Learned estimates of DFT results (not calculations):

ML-DFT-r2SCAN run on CuCa2TeO6 (space group P1, triclinic) finished: hole mass = 10.1 m_e